Machine-learning estimates, not calculations

Formula  Functional  Remark  Work of separation [J m⁻²]
R-3 CrGeTe3(0001) on R-3m YOF(0001)  surrogate r2SCAN+rVV10  -  0.37
Nb(110) on C(0001) (graphite structure)  surrogate r2SCAN+rVV10  this method failed its lab check  1
hexagonal LiPd(101̄0)/hexagonal perovskite Ba₅Nb₄O₁₅(0001) interface  surrogate r2SCAN+rVV10  this method failed a lab check: work of separation  1.33
cubic CoSi(100)/cubic LuMg(110) interface  surrogate r2SCAN+rVV10  -  3.28
hexagonal Co(0001)/bcc K(111) interface  surrogate r2SCAN+rVV10  -  1.2
MoSi2-type TaNi₂(110)/cubic Pd₃Sn(110) interface  surrogate r2SCAN+rVV10  -  3.9
orthorhombic Rb₂S₃(010)/antiperovskite Sr₃BiN(110) interface  surrogate r2SCAN+rVV10  -  1.07
hexagonal ZrNi₃(101̄0)/cubic Fe₃O₄(111) interface  surrogate r2SCAN+rVV10  -  3.22
hexagonal WSe₂(0001)/tetragonal AgInSe₂(110) interface  surrogate r2SCAN+rVV10  -  0.24
Ba(110) on Mo-terminated Mo₃Si(110)  surrogate r2SCAN+rVV10  this method has passed no lab check, and failed one on pairs that react  2.26
Pbcn FeAl3Si2(100) on I41/amd ZrSiO4(110)  surrogate r2SCAN+rVV10  this method failed a lab check: work of separation  1.25
orthorhombic YGe(010)/rhombohedral As(0001) interface  surrogate r2SCAN+rVV10  -  1.17
Ba(110) on C49-type TiSi₂(111)  surrogate r2SCAN+rVV10  this method has passed no lab check, and failed one on pairs that react  1.94
rutile RuO₂(101)/A15 Cr₃Si(100) interface  surrogate r2SCAN+rVV10  -  3.77
P-6m2 WC(11-20) on P-3m1 MgI2(0001)  surrogate r2SCAN+rVV10  this method failed a lab check: work of separation  0.39
P-6m2 ZrTe(11-20) on Fd-3m SrPd2(100)  surrogate r2SCAN+rVV10  -  1.85
Pm-3n Mo3Si(111) on P63/mmc YSF(0001)  surrogate r2SCAN+rVV10  this method failed a lab check: work of separation  1.46
δ-Ni₂Si(001)/cubic AcH₂(111) interface  surrogate r2SCAN+rVV10  -  2.45
tetragonal Zr₉S₂(001)/tetragonal VNi₃(001) interface  surrogate r2SCAN+rVV10  -  4.28
tetragonal MoO₂(001)/fcc Pb(100) interface  surrogate r2SCAN+rVV10  -  1.04
cubic TiN(100)/orthorhombic LaRh(111) interface  surrogate r2SCAN+rVV10  -  1.53
bcc Mo(100)/monoclinic TaON(111̄) interface  surrogate r2SCAN+rVV10  this method failed a lab check: work of separation  3.05
tetragonal V₃B₂(100)/tetragonal V₈N(110) interface  surrogate r2SCAN+rVV10  -  6.18
TiAl(101) on InTaO₄(010)  surrogate r2SCAN+rVV10  this method failed a lab check: a work of adhesion's change between two substrates  2.66